In0.4375Ga0.5625As/GaAs0.75Sb0.25 interface on InP(001)
functional: ML-HSE06 + SOC
remark: this method failed a lab check
valence band offset E_v(In0.4375Ga0.5625As) − E_v(GaAs0.75Sb0.25): -0.28 eV

Si2CN4(100) with a MgB2(10-11) overlayer
functional: ML-r2SCAN+rVV10 with HSE06 band edges
remark: this method failed a lab check
Schottky barrier to the conduction band: 2.89 eV

IrRhGe2 in Pmc21
functional: ML-r²SCAN
estimated energy band gap: 0.00 eV

LiPdBi (11-20) in P63/mmc
functional: ML-BEEF-vdW, on RPBE's structures
BEEF-vdW adsorption energy of CH3: 1.03 eV

SnS2(0001)/monoclinic BiVO4(11-1) heterojunction
functional: ML-r2SCAN+rVV10 with HSE06 band edges
valence band offset E_v(SnS2) − E_v(BiVO4): -0.89 eV

Si0.61Al0.22B0.17O0.81N0.663 glass
functional: ML-r2SCAN with HSE06's shift
remark: a learned potential made the glass; this method failed a lab check
estimated Tauc band gap: 5.23 eV

Y6CoGa2 in P-62m, neutral vacant gallium site, gallium-rich environment
functional: ML-r²SCAN
formation energy: 2.17 eV

body-centered cubic Mo, single manganese impurity atom
functional: ML-r²SCAN
dissolution energy from the elemental solute: 0.24 eV